ML estimates for real and hypothetical materials:

Calculations on the Al$_{0.625}$Ga$_{0.375}$As$_{0.125}$Sb$_{0.875}$/Al$_{0.25}$Ga$_{0.75}$Sb interface, coherently strained to (001)-oriented AlAs$_{0.6875}$Sb$_{0.3125}$ with ML-HSE06 with spin–orbit coupling (remark: this method failed a lab check) yield a conduction band lineup (Al$_{0.25}$Ga$_{0.75}$Sb measured from Al$_{0.625}$Ga$_{0.375}$As$_{0.125}$Sb$_{0.875}$) of 0.01 eV.

Calculations on the GaAs$_{0.0625}$P$_{0.75}$Sb$_{0.1875}$/ZnS$_{0.375}$Se$_{0.625}$ interface, coherently strained to (110)-oriented Ge with ML-HSE06 with spin–orbit coupling (remark: this method failed a lab check) yield a conduction band lineup (ZnS$_{0.375}$Se$_{0.625}$ measured from GaAs$_{0.0625}$P$_{0.75}$Sb$_{0.1875}$) of -0.24 eV.

Calculations on the Hg$_{0.1875}$Mg$_{0.8125}$Se/Hg$_{0.25}$Zn$_{0.125}$Mg$_{0.625}$Se interface, coherently strained to (001)-oriented InP with ML-HSE06 with spin–orbit coupling (remark: this method failed a lab check) yield a conduction band lineup (Hg$_{0.25}$Zn$_{0.125}$Mg$_{0.625}$Se measured from Hg$_{0.1875}$Mg$_{0.8125}$Se) of -0.18 eV.

With ML-HSE06 with spin–orbit coupling, we obtain for the AlP/AlAs$_{0.375}$P$_{0.5625}$Sb$_{0.0625}$ interface, coherently strained to (001)-oriented GaAs (remark: this method failed a lab check) a conduction band lineup (AlAs$_{0.375}$P$_{0.5625}$Sb$_{0.0625}$ measured from AlP) of 0.19 eV.